Estimated by a model fitted to DFT

compound & symmetry & system & theory & remark & result \\
\hline
c-indium sesquioxide & - & N_i-Be_In associate & ML-predicted HSE & - & pair binding energy for Be_In^1- + N_i^1+ → (Be_In-N_i)^0 (positive = bound) 1.64 eV \\
rutile stannic oxide & P4_2/mnm & Mg_Sn-Al_Sn associate & ML-estimated HSE & shallow levels aren't counted & (2−/1−) level relative to the valence band maximum 1.55 eV \\
2H-molybdenum(IV) sulfide & P6_3/mmc & Sn_Mo-In_Mo associate & estimated HSE & - & pair binding energy for In_Mo^2- + Sn_Mo^1- → (In_Mo-Sn_Mo)^3- (positive = bound) -0.57 eV \\
BN & F-43m & Al on B's site next to Ti on B's site & ML-estimated HSE & shallow levels aren't counted & (1−/0) level relative to the valence band maximum 4.94 eV \\
garnet Y3Al5O12 & Ia-3d & interstitial bromine (Br_i) diffusion, singly negative & ML-estimated HSE & - & migration barrier 1.05 eV \\
ZB gallium(III) arsenide & - & Si_As-Cl_As associate & ML-HSE & - & pair binding energy for Cl_As^2+ + Si_As^1- → (Cl_As-Si_As)^1+ (positive = bound) 0.58 eV \\
α-gallium(III) nitride & - & N_i-Te_N associate & ML-HSE & shallow levels aren't counted & (0/1+) level relative to the valence band maximum 1.7 eV \\
monoclinic ordered Hf0.5Zr0.5O2 & Pc & W_Zr-K_Hf associate, chemically ordered alloy & estimated HSE & shallow levels aren't counted & (1−/1+) level relative to the valence band maximum 1.37 eV \\